Estimated by a model fitted to DFT

At the ML-predicted HSE06 level, Al on Zn's site next to Ge on Zn's site in ZnTe [F-43m] (remark: shallow levels aren't counted) shows a +3/+1 level relative to the VBM of 0.53 eV.